Task: estimate the ML-r2SCAN+rVV10 with HSE06 band edges result for the Rh(111)/SnO(001) (litharge type) interface.
Answer: electron barrier -0.1 eV

Q: What does ML-r2SCAN+rVV10 with HSE06 band edges give for the Ag(111)/Y2Si2O7(111) (thortveitite type) interface?
A: The electron barrier is 2.7 eV.

Q: What does ML-r2SCAN+rVV10 with HSE06 band edges give for the Au(111)/LaInO3(100) (orthorhombic perovskite type) interface?
A: The electron barrier is 2.1 eV.

Q: What does ML-r2SCAN+rVV10 with HSE06 band edges give for the TiN(001)/BeAl2O4(101) (olivine type) interface?
A: The electron barrier is 3.7 eV.